Rough figures, taken from calculations and perturbed at random

Calculations on the F_i-H_i associate in monoclinic hafnium oxide with approximate HSE06 (remark: F_i–H_i can rearrange into a lower defect; the host may rearrange around F_i(0); F_i can rearrange into a lower defect) yield an E_bind for F_i^× + H_i^• → (F_i–H_i)^• (positive if bound) of 0.15 eV.
With approximate HSE06, we obtain for the Ga_Zr-Sr_Zr associate in monoclinic zirconia (P2_1/c) (remark: the host may rearrange around Ga_Zr–Sr_Zr(0); the host may rearrange around Sr_Zr(0)) an E_bind for neutral pair from neutral constituents (positive if bound) of 1.07 eV.